Surrogate-model predictions

* bixbyite Y2O3, nearest-neighbour pair of La on the Y sublattice and the Na_Y substitutional defect: surrogate HSE06 (remark: shallow levels aren't counted) +1/0 level below the conduction band minimum 5.14 eV
* 4H-SiC, Al_Si substitution next to substitutional Au on the Si sublattice: ML-HSE06 (remark: shallow levels aren't counted) CBM-referenced depth of ε(-2/-3) 0.85 eV